Estimated by a model fitted to DFT

When the Hf vacancy and Al substituting for Hf side by side in polar orthorhombic HfO2 is calculated with surrogate HSE06, the E_B (neutral) is 1.16 eV.